{"compound": "Sr₆Ca₂As₃PSe₂", "space_group": "I4/mmm, #139", "system": "(114) surface", "method": "ML-r2SCAN+rVV10", "VBM depth below vacuum [eV]": 3.2}
{"compound": "non-crystalline (TeO₂)₀.₈₀₂(Y₂O₃)₀.₁₂(B₂O₃)₀.₀₇₈", "method": "ML-r2SCAN+rVV10", "remark": "a learned potential made the glass", "density (d) [g cm⁻³]": 5.2}
{"compound": "non-crystalline Te₈₄S₁₆ (at.%)", "method": "an ML model of a learned potential", "mass per unit volume [g cm⁻³]": 5.5}
{"compound": "AlB2-type YSi₂(112̄0)/defect chalcopyrite ZnIn₂Se₄(100) interface", "method": "ML-r2SCAN+rVV10 with HSE06 band edges", "remark": "this method failed a lab check", "Schottky barrier to the conduction band [eV]": 0.2}